Estimated by a model fitted to DFT

Calculations on Au on Ge's site next to Sb on Ge's site in diamond-cubic Ge (Fd-3m) with ML-estimated HSE06 (remark: shallow levels aren't counted) yield a (0/-) defect level above the top of the valence band of 0.4 eV.
Calculations on F on O's site next to interstitial Cr in α-quartz SiO2 (P3221) with surrogate HSE06 (remark: shallow levels aren't counted) yield a (0/-) defect level above the top of the valence band of 6.04 eV.
With estimated HSE06, we obtain for the Fe$_\text{Al}$–Cl$_\text{i}$ center in zinc-blende aluminum arsenide (remark: shallow levels aren't counted) a (+/0) defect level above the top of the valence band of 0.5 eV.
Calculations on the As$_\text{N}$–Si$_\text{N}$ center in wurtzite aluminum nitride with ML-predicted HSE06 (remark: shallow levels aren't counted) yield a (3+/2+) defect level above the top of the valence band of 1.11 eV.
Calculations on the Ga$_\text{Ge}$–Ti$_\text{Ge}$ center in alpha-quartz germania with ML-estimated HSE06 (remark: shallow levels aren't counted) yield a (+/0) defect level above the top of the valence band of 0.57 eV.
With ML-HSE06, we obtain for the P$_\text{B}$–Na$_\text{i}$ center in cubic boron arsenide (F$\bar{4}$3m, No. 216) (remark: shallow levels aren't counted) a (0/-) defect level above the top of the valence band of 1.78 eV.
With ML-estimated HSE06, we obtain for the Br$_\text{O}$–Sn$_\text{Hf}$ center in monoclinic hafnia (remark: shallow levels aren't counted) a (3+/+) defect level above the top of the valence band of 0.68 eV.
With surrogate HSE06, we obtain for the Hf$_\text{Zr}$–Sn$_\text{Zr}$ center in m-zirconium dioxide (remark: shallow levels aren't counted) a (0/2-) defect level above the top of the valence band of 4.18 eV.
With estimated HSE06, we obtain for a copper-for-zinc substitution adjacent to a boron-for-zinc substitution in sphalerite ZnTe (remark: shallow levels aren't counted) a (+/0) defect level above the top of the valence band of 0.07 eV.
With estimated HSE06, we obtain for the Hf$_\text{In}$–v$_\text{P}$ center in cubic indium(III) phosphide (F$\bar{4}$3m, No. 216) (remark: shallow levels aren't counted) a (2+/0) defect level above the top of the valence band of 0.73 eV.
Calculations on the B$_\text{Si}$–Pd$_\text{Si}$ center in zinc-blende Si$_{0.5}$Ge$_{0.5}$ (atomically ordered alloy) with estimated HSE06 (remark: shallow levels aren't counted) yield a (-/2-) defect level above the top of the valence band of 0.77 eV.
Calculations on the Cd$_\text{Hf}$–In$_\text{Hf}$ center in monoclinic ordered Hf$_{0.5}$Zr$_{0.5}$O$_{2}$ (Pc, No. 7) (atomically ordered alloy) with surrogate HSE06 (remark: shallow levels aren't counted) yield a (0/-) defect level above the top of the valence band of 0.88 eV.